Machine-learning estimates:

formula; space group; functional; estimated Eg(surface) [eV]
monoclinic ordered Ba0.5Sr0.5SnN2(10-1) slab; No. 4; ML-DFT-r2SCAN; 1.0